Within ML-RPBE, the (0001) surface plane of Rh2Cu3 (P-3m1, No. 164) is found to have a ΔE_H (RPBE) of -0.26 eV.
Within ML-r2SCAN meta-GGA, the (0 0 1) surface plane of Gd2CaTiO6 (P21/c, No. 14) is found to have a surface energy of 1.21 J/m².
Within ML-r2SCAN meta-GGA, In2SbAsPd10 (C2/m) is found to have an intraband plasma frequency of 3.93 eV.
Within ML-r2SCAN meta-GGA, Ta20Ir3Ga7 (Pm, No. 6) is found to have a B_0 of 212 GPa.
A Li_i center in BaCd2Te2Se (Cmc21, No. 36) was studied in ML-r²SCAN+rVV10 with HSE06 band edges (remark: further charges may be stable), where its trap level E_t − E_v (+1/0) equals 1.98 eV.
Within ML-r2SCAN meta-GGA, Lu4AlN3 (P63/mmc, No. 194) is found to have an E_form of -1.60 eV per atom.
Ti2RhIr (Im-3, No. 204) was studied in ML-r2SCAN meta-GGA, where its intraband plasma frequency equals 4.27 eV.
Ba4VI3 (Cmmm, No. 65) was studied in ML-HSE06 hybrid DFT, where its predicted E_g equals 0.00 eV.
Within ML-r²SCAN+rVV10, the Ba2Nb5O9(001)/CdTe(100) interface (remark: this method failed a lab check) is found to have an interfacial work of separation of 0.73 J/m².
Within ML-r2SCAN meta-GGA, a TaC contact to InP(110) is found to have an interfacial energy γ of 1.11 J/m².
Within ML-r²SCAN+rVV10, the (01-18) surface plane of Hg2Ga2S (R-3m, No. 166) is found to have a surface energy of 0.52 J/m².
A Li_Cd center in CdInSbTe (R3m, No. 160) (in the growth limit that most favours this defect) was studied in ML-r²SCAN+rVV10 with HSE06 band edges (remark: further charges may be stable), where its formation energy (E_F = E_g/2) equals 0.46 eV.
LaAl3In (I4mm) was studied in ML-r²SCAN+rVV10, where its predicted E_g equals 0.00 eV.
Within ML-r2SCAN meta-GGA, Ba in Ti at 650 K is found to have a grain-boundary segregation free energy ΔG_seg of -0.60 eV.
TiAl(101) on TiSi2(010) (C49 structure) was studied in ML-r²SCAN+rVV10 (remark: this method failed a lab check), where its interfacial work of separation equals 3.38 J/m².
Within ML-r²SCAN+rVV10, InBiCl6 (P21/c, No. 14) is found to have an E_form of -1.31 eV per atom.
A Br_S center in Ag4HgSi2S7 (Cc, No. 9) (in the growth limit that most favours this defect) was studied in ML-r²SCAN with HSE06 band edges (remark: further charges may be stable), where its formation energy (E_F = E_g/2) equals 0.62 eV.
the MgGeO3(110)/BaS(100) interface was studied in ML-r²SCAN+rVV10 (remark: this method failed a lab check), where its interfacial work of separation equals 0.59 J/m².
The (131) surface of La2Ag2Ga3 (C2/m) was studied in ML-r2SCAN meta-GGA, where its surface energy equals 0.92 J/m².
Within ML-r2SCAN meta-GGA, amorphous Zn46Ca44Si10 (remark: a learned potential made the glass) is found to have a density (d) of 3.22 g/cm³.
ScAl2Ga2N5 (P2/m) was studied in ML-r2SCAN meta-GGA, where its m_h* equals 1.45 mₑ.
Ta(110) in contact with LaInO3(100) was studied in ML-r²SCAN+rVV10 with HSE06 band edges, where its n-SBH equals 0.65 eV.
the In0.5Al0.5As0.3125P0.6875–GaP0.5625As0.4375 heterointerface grown on Si0.5Ge0.5(110) was studied in ML-HSE06 + spin-orbit coupling (remark: this method failed a lab check), where its valence band discontinuity ΔE_v (positive if higher in the first layer) equals -0.13 eV.
Within ML-HSE06 hybrid DFT, Bi3YO6 (R-3m) is found to have a predicted E_g of 3.02 eV.
The (10-17) surface plane of Li8Ni6Pd5Pt3 (R-3, No. 148) was studied in ML-RPBE, where its *CH3 adsorption energy ΔE from RPBE equals 0.54 eV.
RbAlGaCuTe5 (P-1) was studied in ML-HSE06 hybrid DFT, where its predicted E_g equals 1.20 eV.
Within ML-r2SCAN meta-GGA, the (1 0 1) surface plane of YCoSi (Pnma, No. 62) is found to have an E_ads of NH3 (r2SCAN) of -1.07 eV.
melt-quenched amorphous 57HfO2–39.4MgO–3.6B2O3 (mol%) was studied in ML-r²SCAN+rVV10 (remark: a learned potential made the glass), where its energy of formation from the elements equals -3.42 eV per atom.
The (1 0 -2) surface plane of Y4AlSe2S (P2/m, No. 10) was studied in ML-r2SCAN meta-GGA, where its surface energy equals 0.77 J/m².
Within an ML model of a dielectric-dependent hybrid + spin-orbit coupling, the SrTi0.25Hf0.75O3–Na0.5K0.5TaO3 heterointerface grown on BaSnO3(001) (remark: this method failed a lab check) is found to have a valence band discontinuity ΔE_v (positive if higher in the first layer) of -0.29 eV.
Y2ZnGa2O7 (Pnnm, No. 58) was studied in ML-r2SCAN meta-GGA (remark: without LO-TO splitting), where its highest-frequency Γ mode without LO–TO splitting equals 747 1/cm.
KCrNpO6 (P312, No. 149) was studied in ML-r2SCAN meta-GGA, where its m_h* equals 6.3 mₑ.